To the reader: each result here is what a machine-learned model estimates the named functional would give, not a calculation or measurement. Some random noise has been added.

For a system consisting of the Ni/SiGe(110) heterointerface hosting an interstitial Ta atom (remark: an idealized interface), the ML-r2SCAN interfacial segregation energy (energy at the preferred interface site, taking the semiconductor interior as zero) is -2.54 eV.
Property: bulk-to-interface transfer energy (dopant energy at the best interface site minus that in the semiconductor); system: interstitial Mo at the interface of V on Si(110) (remark: an idealized interface); ML-r2SCAN value: about -2.4 eV.
Using ML-r2SCAN, we find that the segregation energy (energy change on moving the dopant from inside the semiconductor to its most stable interface site) for an interface between VSn2 (relaxed from COD 1528218) and Ge(111) containing one Zr atom in an interstitial position (remark: an idealized interface) is -2.4 eV.
Entry for one F atom in an interstitial position at the Ge(001) face beneath a layer of amorphous Ga2O3 (remark: an idealized interface; a learned potential made the glass): ML-r2SCAN energy of segregation (dopant at the optimal interface site minus dopant in the semiconductor) = about -0.9 eV.
[ML-r2SCAN] The segregation energy per dopant atom for a single Ta interstitial at the interface that Si(110) forms with Mo2C (remark: an idealized interface) is -2.08 eV.
The ML-r2SCAN result for the segregation energy of an interface between Pt and Ge(111) containing interstitial C (remark: an idealized interface) is about -1.7 eV.
The entry for substitutional Al in the interfacial region of amorphous Sc0.9Hf0.1O1.55/Si(001) (remark: an idealized interface; a learned potential made the glass) records the ML-r2SCAN segregation energy (minimum dopant energy over interface sites minus its energy within the semiconductor) as about -1.30 eV.
For the solute segregation energy (energy with the dopant at its preferred interface site less that with it in the semiconductor) for one Pt atom in an interstitial position at the interface that Si(110) forms with V3Si (remark: an idealized interface), the ML-r2SCAN value is -3.0 eV.
ML-r2SCAN puts the interfacial segregation energy for substitutional C at the interface that Si(001) forms with amorphous Y0.8Sr0.2O1.4 (remark: an idealized interface; a learned potential made the glass) at about -1.1 eV.
For a substitutional Sb atom where RhSi meets Ge(001) (remark: an idealized interface), ML-r2SCAN gives the interfacial segregation energy as about -0.9 eV.
What does ML-r2SCAN give for the bulk-to-interface segregation energy of Te on the Si sublattice placed at the Ni4B3 (relaxed from COD 1510942)-on-Si(001) interface (remark: an idealized interface)? -1.8 eV.
When an interface between amorphous Zr0.7La0.3O1.85 and Si(001) containing an interstitial Zn atom (remark: an idealized interface; a learned potential made the glass) is treated with ML-r2SCAN, the interface segregation energy (referenced to the dopant inside the semiconductor, negative if the best interface site attracts it) is about -1.0 eV.
